Estimates, from a fitted model

# ML-estimated highest zone-centre phonon frequency [meV]; ML-estimated modulus of elasticity [GPa]
rubidium tin tungsten bromide (Rb2Sn3WBr18), 30.9 15.6
silver carbide (AgC12), 211 188
NaNd(WO4)2, 114 97
BeCBr2NCl, 212 15.6
Ca2ScAl0.8Fe0.2O5, 99.1 167
Eu3ONSe2, 57.0 87
BaHf(GeO3)3, 115 117
Yb(OsSb3)4, 28.8 138